Surrogate-model predictions for real and hypothetical materials (not simulated directly)

ML-r2SCAN+rVV10 with HSE06 band edges run on WN (0001) deposited on La2O2Se (0001) (remark: this method failed a lab check) finished: p-type barrier height = 2.06 eV
ML-r2SCAN+rVV10 with HSE06 band edges run on I41/amd Sn(100) on P-3m1 HfSe2(0001) (remark: this method failed a lab check) finished: p-type barrier height = 0.80 eV
ML-r2SCAN+rVV10 with HSE06 band edges run on Ta2AlC (0001) deposited on LaAsTe (001) (remark: this method failed a lab check) finished: p-type barrier height = 0.47 eV
ML-r2SCAN+rVV10 with HSE06 band edges run on Hf3Si2 (100) deposited on Dy2O3 (110) (remark: this method failed a lab check; 4f levels left out) finished: p-type barrier height = 4.48 eV
ML-r2SCAN+rVV10 with HSE06 band edges run on Mo5Ge3 (110) deposited on SrCO3 (001), coincidence cell 2 (remark: this method failed a lab check) finished: p-type barrier height = 4.22 eV
ML-r2SCAN+rVV10 with HSE06 band edges run on CuTe (001) deposited on GaAs (110) (remark: this method failed a lab check) finished: p-type barrier height = 0.35 eV
ML-r2SCAN+rVV10 with HSE06 band edges run on P63/mmc NiSb(10-10) on R-3 Ba2BiSbO6(10-11) (remark: this method failed a lab check) finished: p-type barrier height = 0.98 eV
ML-r2SCAN+rVV10 with HSE06 band edges run on P4/mbm Mo3B2(201) on F-43m ZnTe(110) (remark: this method failed a lab check) finished: p-type barrier height = 1.23 eV
ML-r2SCAN+rVV10 with HSE06 band edges run on R32 Ni3S2(01-12) on P-3m1 MgBr2(0001) (remark: this method failed a lab check) finished: p-type barrier height = 3.43 eV
ML-r2SCAN+rVV10 with HSE06 band edges run on Au (110) deposited on La2O2Se (01-11) (remark: this method failed a lab check) finished: p-type barrier height = 1.45 eV
ML-r2SCAN+rVV10 with HSE06 band edges run on Im-3m Nb(100) on Fm-3m NaBr(100) (remark: this method failed a lab check) finished: p-type barrier height = 4.58 eV
ML-r2SCAN+rVV10 with HSE06 band edges run on NiB (111) deposited on Bi2O2Se (103), coincidence cell 2 (remark: this method failed a lab check) finished: p-type barrier height = 1.23 eV
ML-r2SCAN+rVV10 with HSE06 band edges run on P42/mnm IrO2(110) on P-3m1 Ge2Sb2Te5(0001) (remark: this method failed a lab check) finished: p-type barrier height = 0.12 eV
ML-r2SCAN+rVV10 with HSE06 band edges run on TbMg (110) deposited on SrPtF6 (11-20) [R-3], coincidence cell 2 (remark: this method failed a lab check; 4f levels left out) finished: p-type barrier height = 3.65 eV
ML-r2SCAN+rVV10 with HSE06 band edges run on P63/mmc Ti(10-11) on C2/c CaAl4O7(100) (remark: this method failed a lab check) finished: p-type barrier height = 5.01 eV
ML-r2SCAN+rVV10 with HSE06 band edges run on δ-NbN (100) deposited on La2SiO5 (010) (remark: this method failed a lab check) finished: p-type barrier height = 4.53 eV
ML-r2SCAN+rVV10 with HSE06 band edges run on AuSn (10-11) deposited on NdOBr (001) (remark: this method failed a lab check; 4f levels left out) finished: p-type barrier height = 3.48 eV
ML-r2SCAN+rVV10 with HSE06 band edges run on Cu (100) deposited on Ge2Sb2Te5 (0001) (remark: this method failed a lab check) finished: p-type barrier height = 0.35 eV
ML-r2SCAN+rVV10 with HSE06 band edges run on P63/mmc Os(10-10) on P-421m BaS3(100), fit 3 (remark: this method failed a lab check) finished: p-type barrier height = 1.02 eV
ML-r2SCAN+rVV10 with HSE06 band edges run on LaZn (110) deposited on tetragonal BaTiO3 (110) (remark: this method failed a lab check) finished: p-type barrier height = 3.26 eV
ML-r2SCAN+rVV10 with HSE06 band edges run on Hf3Ge (100) deposited on CaMoO4 (001) (remark: this method failed a lab check) finished: p-type barrier height = 4.36 eV
ML-r2SCAN+rVV10 with HSE06 band edges run on BaAg2 (112) deposited on NaBr (100), coincidence cell 2 (remark: this method failed a lab check) finished: p-type barrier height = 4.41 eV
ML-r2SCAN+rVV10 with HSE06 band edges run on P21/m NbSe3(001) on Ia-3d Y3Ga5O12(110) (remark: this method failed a lab check) finished: p-type barrier height = 2.92 eV
ML-r2SCAN+rVV10 with HSE06 band edges run on MoSi2 (001) deposited on Lu2O3 (100) (remark: this method failed a lab check) finished: p-type barrier height = 3.63 eV
ML-r2SCAN+rVV10 with HSE06 band edges run on Fm-3m Au(111) on Fm-3m LuN(100) (remark: this method failed a lab check) finished: p-type barrier height = 0.63 eV
ML-r2SCAN+rVV10 with HSE06 band edges run on Cr3C (001) deposited on InF3 (0001) (remark: this method failed a lab check) finished: p-type barrier height = 5.94 eV
ML-r2SCAN+rVV10 with HSE06 band edges run on Cu (100) deposited on Cu3TaSe4 (110) (remark: this method failed a lab check) finished: p-type barrier height = 1.35 eV
ML-r2SCAN+rVV10 with HSE06 band edges run on Fm-3m Rh(111) on P4/nmm AcOCl(001) (remark: this method failed a lab check) finished: p-type barrier height = 3.31 eV
ML-r2SCAN+rVV10 with HSE06 band edges run on WSi2 (001) deposited on LiBr (100) (remark: this method failed a lab check) finished: p-type barrier height = 2.94 eV
ML-r2SCAN+rVV10 with HSE06 band edges run on Mg (10-11) deposited on TlScO3 (10-14) [R-3c] (remark: this method failed a lab check) finished: p-type barrier height = 2.97 eV
ML-r2SCAN+rVV10 with HSE06 band edges run on CuSe2 (010) deposited on B (01-12) (remark: this method failed a lab check) finished: p-type barrier height = 0.48 eV
ML-r2SCAN+rVV10 with HSE06 band edges run on Ti2AlN (10-10) deposited on YScO3 (110) (remark: this method failed a lab check) finished: p-type barrier height = 4.17 eV